Properties predicted by machine learning for possibly hypothetical materials (not first-principles results).

With ML-r2SCAN, we obtain for PtNbTiHf [P4mm, No. 99] a Debye sound velocity v_D of 2.4 km s⁻¹.

With ML-r2SCAN, we obtain for Hf5Sc5As5Ir2 [Amm2] a Debye sound velocity v_D of 3.0 km s⁻¹.